Properties predicted by machine learning for materials that may not exist (not simulated directly).

At the ML-r2SCAN+rVV10 level, bilayer GaGeTe (remark: this method failed a lab check) shows a work of separation W_sep of 0.251 J m⁻². According to ML-r2SCAN+rVV10, bilayer SnSeS3 (remark: this method failed a lab check) has a work of separation W_sep of 0.255 J m⁻².